Machine-learning estimates, not calculations

Crystal; Theory; Remark; Work of separation [J/m²]
CsCl-type YbIn(111)/cubic Ti2C(111) junction; ML-r2SCAN+rVV10; -; 3.07
tetragonal Pr2O2Te(101)/tetragonal Bi2O2Te(101) junction; ML-r2SCAN+rVV10; -; 1.29
P-3m1 MgI2(0001) on P-3m1 Mg3Nb6O11(10-10); ML-r2SCAN+rVV10; -; 0.38
Fd-3m Fe3O4(111) on P63/mmc WSe2(0001); ML-r2SCAN+rVV10; this method failed a lab check: work of separation; 0.26
orthorhombic NiGe(101)/rhombohedral CuRhO2(10-14) junction; ML-r2SCAN+rVV10; this method failed a lab check: work of separation; 2.35
Fm-3m Al(110) on Pnna GeAsSe(001); ML-r2SCAN+rVV10; this method failed a lab check: work of separation; 0.51
Pm-3m ScPd3(110) on Fd-3m ZrMo2(110); ML-r2SCAN+rVV10; -; 4.59
I41/amd Sn(100) on P6/mmm SrAg5(0001); ML-r2SCAN+rVV10; -; 1.64
Fm-3m Au(111) on F-43m LuNiSb(100); ML-r2SCAN+rVV10; this method failed a lab check: work of separation; 2.37
bcc Ta(100)/orthorhombic K2PtS2(001) junction; ML-r2SCAN+rVV10; this method failed a lab check: work of separation; 0.36
Pnnm CuSe2(010) on P4/ncc Sr3SiO5(110); ML-r2SCAN+rVV10; this method failed a lab check: work of separation; 0.72
I-42d CdSnP2(110) on Immm RbO(001); ML-r2SCAN+rVV10; -; 0.39
L12 NbRh3(111)/tetragonal TiH2(101) junction; ML-r2SCAN+rVV10; -; 3.43
I4/m Ti5Se4(100) on Fm-3m Cu(111); ML-r2SCAN+rVV10; -; 1.16
orthorhombic ZrTe5(010)/AlB2-type ThNi2(10-11) junction; ML-r2SCAN+rVV10; -; 1.6
Fm-3m TaN(100) on P6/mmm LaCu2(10-10); ML-r2SCAN+rVV10; -; 2.14
cubic YIr2(110)/hexagonal Ti5Si3(10-11) junction; ML-r2SCAN+rVV10; -; 4.91
Fm-3m Cs2GeF6(111) on R-3 MgPSe3(0001); ML-r2SCAN+rVV10; -; 0.2
trigonal SiTe2(0001)/cubic SrHg(111) junction; ML-r2SCAN+rVV10; -; 1.25
hexagonal Ru(0001)/cubic Ba2MgWO6(111) junction; ML-r2SCAN+rVV10; this method failed a lab check: work of separation; 0.94
P41212 Ti5Si4(101) on P4132 Mo3Al2C(100); ML-r2SCAN+rVV10; -; 4.82
trigonal Zr5Te6(10-11)/cubic CsF(100) junction; ML-r2SCAN+rVV10; this method failed a lab check: work of separation; 0.38
tetragonal CuMnAs(100)/tetragonal Bi2O2Se(101) junction; ML-r2SCAN+rVV10; this method failed a lab check: work of separation; 1.12
P63/mmc Mg(0001) on Pm-3m ZrRh3(110); ML-r2SCAN+rVV10; -; 3.42
monoclinic MgWO4(110)/monoclinic ScTaO4(110) junction; ML-r2SCAN+rVV10; -; 1.72
palmierite-type Ba3V2O8(0001)/trigonal MgBr2(0001) junction; ML-r2SCAN+rVV10; -; 0.22
γ-Sr2GeSe4(100)/chalcopyrite AgGaTe2(110) junction; ML-r2SCAN+rVV10; -; 0.42
cubic PrB6(111)/cubic NaBr(100) junction; ML-r2SCAN+rVV10; this method failed a lab check: work of separation; 0.34
α-V3S(110)/rhombohedral AgInO2(01-12) junction; ML-r2SCAN+rVV10; this method failed a lab check: work of separation; 2.12
AlB2-type YSi2(10-11)/cubic TbHg(110) junction; ML-r2SCAN+rVV10; -; 1.88
P-3m1 SrMg2N2(10-11) on P42/mnm TiO2(101); ML-r2SCAN+rVV10; -; 1.68
cubic YPt3(100)/tetragonal BaCu2O2(001) junction; ML-r2SCAN+rVV10; this method failed a lab check: work of separation; 2.35